crystal; space group; case; theory; work function Φ [eV]
magnesium nickel iridium silicide Mg2NiIr5Si2; P4/mbm, no. 127; (110) surface; ML-r2SCAN meta-GGA; 4.46